Estimates, from a fitted model

For each compound: ML-estimated specific electrical resistance [μΩ cm]; ML-estimated Debye temperature θ_D [K]; ML-estimated room-temperature thermal conductivity [W/(cm K)]; ML-estimated volume per atom [Å³/atom]
Ni₂Si₂Ge is 16 423 0.51 13.34
Ca3EuN is 80 240 0.09 30.7
Zr0.75As0.25 is 230 269 0.033 20.6
CaFe₄Si₁₂ is 160 681 0.069 13.61
Nb₃Sb₄ is 180 276 0.051 22.4
Zr2NbC3 is 57 716 0.27 12.31
Na₂SnPb [P6₃/mmc, No. 194] is 90 159 0.074 28.9
Ag₂NdS is 35 218 0.22 20.8